Machine-learning estimates, not calculations

ML-estimated r2SCAN+rVV10 predicts that PrPt2(100) grown on TiO2(112) [I41/amd] (remark: this method failed a lab check: work of separation) has a work of separation of 2.1 J/m².
ML-estimated r2SCAN+rVV10 predicts that the interface between Co(0001) and SnO(001) (remark: this method failed a lab check: a work of adhesion's change between two substrates) has a work of separation of 1.8 J/m².
ML-estimated r2SCAN+rVV10 predicts that ScB2(11-20) grown on CaMg2N2(10-11) (remark: this method failed a lab check: work of separation) has a work of separation of 1.7 J/m².
ML-estimated r2SCAN+rVV10 predicts that Be(10-11) grown on Ti2InN(0001) has a work of separation of 4.5 J/m².
ML-estimated r2SCAN+rVV10 gives Pnma PtGe(101) on Pmmn Cu3Sn(021) a work of separation of 2.2 J/m².
ML-estimated r2SCAN+rVV10 predicts that tetragonal MoO2(100) grown on AgScO2(11-20) (remark: this method failed a lab check: work of separation) has a work of separation of 0.9 J/m².
ML-estimated r2SCAN+rVV10 predicts that Fm-3m Au(100) on I4/mmm Pt2Si(100) has a work of separation of 2.7 J/m².
ML-estimated r2SCAN+rVV10 predicts that Cmcm BaPd(010) on P4/mmm NbIr(110) has a work of separation of 1.9 J/m².